formula	space group	functional	mean electron mass [m_e]
CuEuPrO4	No. 2	ML-DFT (r2SCAN)	7.0